| formula | symmetry | case | functional | result |
|---|---|---|---|---|
| monoclinic strontium orthotellurate | P2$_{1}$/c | - | ML-HSE06 hybrid DFT | predicted least direct gap 5.5 eV |
| hexagonal InGa$_{11}$O$_{17}$ | P6$_{3}$/mmc | - | ML-r2SCAN meta-GGA | vibrational free energy (298 K) 42 meV/atom |
| orthorhombic La$_{3}$Pm$_{3}$Al$_{3}$Ga$_{6}$Ag$_{3}$Au | Amm2 | - | ML-r2SCAN meta-GGA | elastic constant (C66) 58 GPa |
| tetragonal Sr$_{2}$CaBiN | P4/mmm | - | ML-r2SCAN+rVV10 and r2SCAN | strongest infrared line 273 cm-1 |
| zircon-type HfSiO$_{4}$(101) with a tetragonal Si$_{3}$Ge(112) [diamond structure (110)] overlayer | - | - | ML-r2SCAN+rVV10 with HSE06 band edges | conduction offset (film less substrate) -2.9 eV |
| beta-MnTe$_{2}$O$_{5}$ | - | at 300 kelvin | ML-r2SCAN+U | median free path (heat carriers) 18 nm |
| orthorhombic Sc$_{6}$GaSi$_{2}$ | Immm | - | ML-r2SCAN meta-GGA | hydrostatic bulk modulus 80 GPa |
| PbGa4O7 | Pmn21 | - | ML-r2SCAN meta-GGA | predicted gap slope with log volume 0.0 eV |
| orthorhombic MgFeRhO$_{4}$ | Imma | (110) facet | ML-r2SCAN+U | predicted gap at face 0.6 eV |
| tetragonal LaRu$_{2}$SnP | P4/nmm | - | ML-r2SCAN meta-GGA | resistivity times mean free path 15 ×10⁻¹⁶ Ω m² |
| monoclinic Ba$_{2}$SrNpO$_{6}$ | P2$_{1}$/c | - | ML-r2SCAN meta-GGA | isochoric specific heat at 298 K 0.31 J/(g K) |
| monoclinic La$_{2}$MgPdO$_{6}$ | P2$_{1}$/c | - | ML-r2SCAN meta-GGA | strongest infrared line 487 cm-1 |